Estimated by a model fitted to DFT

Formula	Method	Remark	Result
CuMnAs(001) on top of Pd7Se4(100)	ML-predicted r2SCAN+rVV10	-	work of separation (WoS) 2.7 J m-2
gallium antimonide (111)B on top of hexagonal cadmium selenide (0001)A	ML-predicted r2SCAN+rVV10	-	work of separation (WoS) 1.4 J m-2
ruthenium(0001)/silicon nitride (10−10) (α-silicon nitride type)	ML-predicted r2SCAN+rVV10	this method failed its lab check	interfacial cleavage energy 2.8 J m-2
P6/mmm YCo5(0001) on P4/nmm HfSiS(001)	ML-predicted r2SCAN+rVV10	-	work of separation (WoS) 2 J m-2
vanadium aluminum carbide (0001) on top of Ba3Nb2O8(0001)	ML-predicted r2SCAN+rVV10	this method failed a lab check: work of separation	work of separation (WoS) 1.3 J m-2
hexagonal niobium nitride (10-11) on top of calcium iodide (0001)	ML-predicted r2SCAN+rVV10	this method failed a lab check: work of separation	work of separation (WoS) 0.6 J m-2
P-1 Mg2V2O7(001) on F-43m ZnTe(110)	ML-predicted r2SCAN+rVV10	-	work of separation (WoS) 0.3 J m-2
strontium hafnate (010) on top of lead fluorobromide (001)	ML-predicted r2SCAN+rVV10	-	work of separation (WoS) 0.5 J m-2